Q: What does ML-HSE06 with spin–orbit coupling give for the junction between Ga0.625In0.375As and Al0.1875In0.8125P grown on In0.25Ga0.75As(001) (remark: this method failed a lab check)?
A: The CBO (second layer − the first layer) is 0.5 eV.

Task: estimate the ML-r2SCAN+rVV10 result for melt-quenched amorphous Te0.65S0.25Nb0.1 (remark: a learned potential made the glass).
Answer: formation energy E_f -0.1 eV/atom

Task: estimate the ML-r2SCAN+U result for BaGa2F8 (P-1) (remark: without LO-TO splitting).
Answer: ω_max(Γ) 613 1/cm

Q: What does ML-DFT-r2SCAN give for Ti3C2 (R-3m)?
A: The bulk resistivity at room temperature is 27 uOhm cm.